Neural-network predictions for real and hypothetical materials.

tetragonal BaSeO<sub>4</sub> (I4<sub>1</sub>/a)
functional: ML-r²SCAN
F<sub>vib</sub>(600 K): -77 meV/atom

AgIn3 (Pnma)
functional: ML-r²SCAN
F<sub>vib</sub>(600 K): -278 meV/atom

Cs2HfAs2O6 (P-3m1)
functional: ML-r²SCAN
F<sub>vib</sub>(600 K): -107 meV/atom

ScCrO3 (Pnma)
functional: ML-r²SCAN+U
F<sub>vib</sub>(600 K): -20 meV/atom

CsRbBr2 (Cmcm)
functional: ML-r²SCAN+rVV10
F<sub>vib</sub>(600 K): -295 meV/atom

monoclinic SrSF (C2/m)
functional: ML-r²SCAN+rVV10
F<sub>vib</sub>(600 K): -131 meV/atom

monoclinic Ba<sub>2</sub>Sc<sub>2</sub>O<sub>2</sub>S<sub>3</sub> (C2/m)
functional: ML-r²SCAN+rVV10
F<sub>vib</sub>(600 K): -119 meV/atom

AgZr15O32 (P1)
functional: ML-r²SCAN+U
F<sub>vib</sub>(600 K): -41 meV/atom

monoclinic RbHSO<sub>4</sub> (P2<sub>1</sub>/c)
functional: ML-r²SCAN
F<sub>vib</sub>(600 K): -12 meV/atom

tetragonal Sb<sub>2</sub>CoO<sub>4</sub> (I4/mmm)
functional: ML-r²SCAN
F<sub>vib</sub>(600 K): -86 meV/atom

CsVOF3 (Pbam)
functional: ML-r²SCAN+U
F<sub>vib</sub>(600 K): -113 meV/atom

GeV3Se6 (P63/mcm)
functional: ML-r²SCAN
F<sub>vib</sub>(600 K): -152 meV/atom

Ba2MnSi2O7 (P42/mnm)
functional: ML-r²SCAN
F<sub>vib</sub>(600 K): -49 meV/atom

K4Co3F10 (P-1)
functional: ML-r²SCAN+U
F<sub>vib</sub>(600 K): -124 meV/atom

orthorhombic Ba<sub>6</sub>PdTe<sub>5</sub> (Aem2)
functional: ML-r²SCAN+rVV10
F<sub>vib</sub>(600 K): -267 meV/atom

orthorhombic ZnSn<sub>2</sub>O<sub>5</sub> (Cmce)
functional: ML-r²SCAN
F<sub>vib</sub>(600 K): -52 meV/atom

KNaCr10Se16 (C2/m)
functional: ML-r²SCAN+rVV10
F<sub>vib</sub>(600 K): -154 meV/atom

tetragonal Sr<sub>3</sub>Mg<sub>11</sub>Ga<sub>12</sub>Ni<sub>2</sub>Ir (P4/mmm)
functional: ML-r²SCAN
F<sub>vib</sub>(600 K): -165 meV/atom

orthorhombic SrNiO<sub>2</sub> (Pmmn)
functional: ML-r²SCAN+U
F<sub>vib</sub>(600 K): -74 meV/atom

orthorhombic Mn<sub>3</sub>GeC (Cmcm)
functional: ML-r²SCAN
F<sub>vib</sub>(600 K): -84 meV/atom

orthorhombic InAlP<sub>2</sub>S<sub>6</sub> (Fdd2)
functional: ML-r²SCAN
F<sub>vib</sub>(600 K): -110 meV/atom

V4Au2C3 (R-3m)
functional: ML-r²SCAN
F<sub>vib</sub>(600 K): -64 meV/atom

tetragonal DyPu<sub>6</sub>Si<sub>4</sub>W<sub>4</sub>C<sub>3</sub> (P4/mmm)
functional: ML-r²SCAN
F<sub>vib</sub>(600 K): -145 meV/atom

cubic Mn(TeO<sub>3</sub>)<sub>2</sub> (Pa-3)
functional: ML-r²SCAN+U
F<sub>vib</sub>(600 K): -65 meV/atom